# Approximate values from a learned model for materials that may not exist

ML-r²SCAN run on NiSc on amorphous ZrO2 (remark: a learned potential made the glass; this method failed a lab check) finished: effective work function = 3.62 eV